Estimates, from a fitted model

For each compound: ML-estimated Debye temperature [K]; ML-estimated bulk modulus [GPa]; ML-estimated Young modulus [GPa]
HoTa₃AgN₃O₅ = 380, 187, 234
MgAu₂ = 190, 108, 75
LaFeAsO₀.₉₂F₀.₀₈ = 320, 88, 113
ZnTiPt₂Sn₂ = 260, 128, 122
ErZn₂CuS₄ = 290, 71, 82
Pb₀.₉₈Mg₀.₀₂O₁.₉₆₈ = 310, 149, 126
CrAs₂ = 430, 121, 195
Ag₂SbTe₃ = 150, 37.7, 38.7
GeIr₂O₅ = 370, 207, 188
LuSi2Os3 = 320, 235, 263
Al₁₃As₁₇Ga₃K₃ = 300, 50, 71
CeGa₂Ir₃ = 310, 186, 223
PrRu₂Zn₁₀ = 320, 109, 149
NbNi2Ge = 230, 182, 131
Rb0.25Bi2Cu0.75 (space group Fd-3m) = 130, 45.2, 40.2
YbPtCu₄ = 270, 133, 130